BaSrB2O5 [P21/c] / ML-r²SCAN / intensity of the strongest infrared line: 1511 km/mol
B4Zn2Al5 [C2/m, monoclinic] / ML-r²SCAN / imaginary dielectric function ε_2 (interband only) at 0.5 eV: 52
LaScV2O8 [P-3m1, trigonal] / ML-r2SCAN shifted to the HSE06 gap / double refraction at long wavelengths: 0.071
Nb4BSe5 [C2/m] / ML-r²SCAN / optical reflectivity R at 650 nm: 45.9 %
Be2Mg [I4/mmm, tetragonal] / ML-r²SCAN / Re(ε) at 633 nm: -16.9
TbCo2B2C [I4/mmm], (112) surface / ML-r²SCAN / isotropic part of the surface stress tensor (positive for tension): 1.34 N/m
BePtSeF4 [P21/c] / ML-r2SCAN+rVV10 / linear pressure coefficient of E_g: -24 meV/GPa
RbSrLuTeO6 [Cmm2, orthorhombic] / ML-HSE06 / electronic polarisability: 15.1 Å³ per formula unit